Properties predicted by machine learning (not calculations).

an ML model of the study of a defect (r²SCAN, against HSE06's band edges, with one trapped carrier's self-interaction removed) run on perovskite calcium metastannate, vanadium substitutional on Sn (remark: further charges may be stable) finished: defect's formation energy in mid-gap, under the growth that favours it = 0.02 eV
ML-r²SCAN run on glassy Ga–Si–Se (43 at.% Ga, 39 at.% Si and 18 at.% Se) (remark: a learned potential made the glass) finished: static dielectric constant = 16.1
ML-r²SCAN+rVV10 run on O10 Sn1 Ti4 (P4_2/mnm) finished: bulk modulus = 233 GPa
ML-r²SCAN run on Nb3 O12 Tm1 Yb2 (P-1), (001) slab, from the bulk band edges (remark: 4f levels left out) finished: ionization energy = 7.17 eV
ML-r²SCAN run on Au3 Ca3 Ge1 Pd1 (P4/mmm), neutral Ca vacancy (V_{Ca}), Ca-rich regime finished: defect formation energy = 2.43 eV
ML-r²SCAN run on amorphous Al54Ta31La15 oxide (remark: a learned potential made the glass) finished: static dielectric constant = 14.1
ML-r²SCAN with hybrid band edges run on amorphous Hf0.7Ti0.3O2 on InGaAs2 (remark: a learned potential made the glass; this method failed a lab check) finished: electron barrier = 2.19 eV
ML-HSE06 run on Ge4 Se9 (Pca2_1), P substitutional on Se (P_{Se}) (remark: further charges may be stable) finished: transition level above valence band (0/-1) = 1.33 eV
ML-r²SCAN run on Y2Ni2Cd (P4/mbm) finished: bulk modulus = 84 GPa
ML-HSE06 run on Be1 H8 Li2 Ra2 (Fmm2) finished: electronic permittivity = 3.65
ML-RPBE run on F6 Hg1 Zr1 (Pnma), (011) slab finished: adsorption energy of N by RPBE = 3.51 eV
ML-r²SCAN+U run on Ca8 Cd8 H8 O40 Sn7 Ti7 (P1) finished: shear modulus = 53 GPa
ML-r²SCAN with HSE06 band edges run on HfGa3 on CdZnTe2(001) (remark: this method failed a lab check) finished: electron barrier = 0.65 eV
ML-PBEsol run on Se16 Ti15 (Cm) finished: predicted band gap = 0.00 eV
ML-r²SCAN run on Ag5 Cu1 In4 (P4/mmm) finished: energy of formation = 0.02 eV/atom
an ML model of a dielectric-dependent hybrid + spin-orbit coupling run on BaSnO3/KTaO3 heterojunction, strained to K0.5Ag0.5TaO3 (001) (remark: this method failed a lab check) finished: electron barrier from the first layer into the second = 0.41 eV